Within ML-HSE06 + spin-orbit coupling, Al0.875Ga0.125P0.6875Sb0.3125/Si0.34375Ge0.625Sn0.03125 on Ge(110) (remark: this method failed a lab check) is found to have a VBO (first layer relative to the second layer) of -0.61 eV. the InSb₀.₁₈₇₅P₀.₈₁₂₅/Al₀.₆₈₇₅In₀.₃₁₂₅As interface on a (001) GaAs₀.₆₂₅P₀.₃₇₅ substrate was studied in ML-HSE06 + spin-orbit coupling (remark: this method failed a lab check), where its VBO (first layer relative to the second layer) equals 0.50 eV. the ZnSe/Ga₀.₅₆₂₅Al₀.₄₃₇₅As interface on a (001) GaAs substrate was studied in ML-HSE06 + spin-orbit coupling (remark: this method failed a lab check), where its VBO (first layer relative to the second layer) equals -0.71 eV. Within ML-HSE06 + spin-orbit coupling, In0.1875Al0.6875Ga0.125As/Hg0.25Cd0.75S on GaAs(001) (remark: this method failed a lab check) is found to have a VBO (first layer relative to the second layer) of 0.86 eV. Within ML-HSE06 + spin-orbit coupling, the Al₀.₁₂₅In₀.₈₇₅As/InSb₀.₅P₀.₅ interface on a (001) GaSb substrate (remark: this method failed a lab check) is found to have a VBO (first layer relative to the second layer) of -0.31 eV. Within ML-HSE06 + spin-orbit coupling, the In₀.₃₇₅Ga₀.₆₂₅As₀.₈₁₂₅Sb₀.₁₈₇₅/Cd₀.₃₇₅Hg₀.₆₂₅S interface on a (001) GaAs substrate (remark: this method failed a lab check) is found to have a VBO (first layer relative to the second layer) of 1.09 eV. the Ga₀.₁₈₇₅In₀.₈₁₂₅As/Cd₀.₉₃₇₅Zn₀.₀₆₂₅Se interface on a (001) GaSb substrate was studied in ML-HSE06 + spin-orbit coupling (remark: this method failed a lab check), where its VBO (first layer relative to the second layer) equals 0.82 eV. Within ML-HSE06 + spin-orbit coupling, the Ga₀.₈₇₅Al₀.₁₂₅Sb/Ga₀.₅In₀.₅As interface on a (001) InAs₀.₆₈₇₅P₀.₃₁₂₅ substrate (remark: this method failed a lab check) is found to have a VBO (first layer relative to the second layer) of 0.52 eV.